{"compound": "Ca1 Ge2 O15 Sr2 Zr4", "space_group": "No. 8", "method": "ML-r2SCAN meta-GGA", "shear modulus [GPa]": 65}
{"compound": "Co2 Ta1", "space_group": "No. 227", "method": "ML-r2SCAN+rVV10", "shear modulus [GPa]": 110}